## In3O2F5 (Pnma)
ML-r2SCAN results
formation energy per atom: -2.48 eV atom⁻¹